Within ML-r2SCAN+rVV10, Ba4AlGeBi3P2 in C2/m is found to have a shear modulus of 17.3 GPa. Sr2CaTeO6 in R-3 was studied in ML-r2SCAN, where its shear modulus equals 56 GPa. Ca2Ga3In6 in P-62m was studied in ML-r2SCAN, where its shear modulus equals 16.0 GPa. Sc3Ru2In in P4/mmm was studied in ML-r2SCAN, where its shear modulus equals 55 GPa.